Machine-learning estimates, not calculations

crystal  theory  remark  W_sep [J/m²]
CaAg(111)/CaSe(100)  surrogate r2SCAN+rVV10  this method failed a lab check: work of separation  0.6
α-W(110)/NbSe3(001)  surrogate r2SCAN+rVV10  -  2.6
I4/mcm CuAl2(211) on Pm-3m ScPt3(111)  surrogate r2SCAN+rVV10  -  3.8
LaSn3(111)/ε-GaSe(0001)  surrogate r2SCAN+rVV10  this method failed a lab check: work of separation  0.4